Approximate values from a learned model for known or invented materials (not calculations):

We ran ML-r²SCAN + SOC on CaTl₂I₂ (space group P3̄m1, #164) and found that its SOC-corrected r2SCAN band gap is 1.13 eV. When GaTaTeS₃ (space group P1, #1) is calculated with ML-r²SCAN + SOC, the SOC-corrected r2SCAN band gap is 0.49 eV. We ran ML-r²SCAN + SOC on CdBiNaS3 (space group Pnma) and found that its SOC-corrected r2SCAN band gap is 1.58 eV. When Rb2Na2SSe (space group P4mm) is calculated with ML-r²SCAN + SOC, the SOC-corrected r2SCAN band gap is 2.73 eV.